Estimates, from a fitted model

ML-estimated energy gap [eV]:
orthorhombic Ba2LaGaTe5 (No. 36) is 1.14
Rb2InGaTe4 is 1.68
Rb2Au(ClO3)5 is 3.40
Cd3S2F2 is 2.88
hexagonal CdZnSO (No. 186) is 2.47
SmB2BrO4 is 5.33
Li5Y9AlGa3S22 is 3.06
GaCuSe0.7S1.3 is 2.15
orthorhombic Ba2Cr2S5 (No. 61) is 1.37
Tl4Ge5S12 is 2.44
Ge3P10S19Se9 is 2.41
Ti5NbO12 is 1.96
Ta0.92Nb0.08BO4 is 4.83
Zr2Ta2PbO11 is 3.65
Na3Ga0.99In0.01N2 is 1.73
K2Si2Hg3S8 is 2.87
Cu2Fe0.05Sc0.95O4 is 1.07
Sr1.51Eu0.49GeSe4 is 1.99
KI0.05Cl0.95O4 is 6.55
LiCuCdSe4Ge is 1.57
Sr2MgCu2S2O2 is 2.85
Ho2SBr2O11 is 5.05
SrTa2Nb2O11 is 3.52
RbNb4Br11 is 0.69